Neural-network predictions for known or invented materials (not calculations).

* orthorhombic Sr₆GaCoAuN₇ (P2₁2₁2): ML-r²SCAN estimated dE_g^dir/d ln V 0.3 eV